Surrogate-model predictions

## Fm-3m HfN(100) on P6/mmm NbAu2(10-11)
estimated r²SCAN+rVV10 results
W_sep: 2.61 J/m²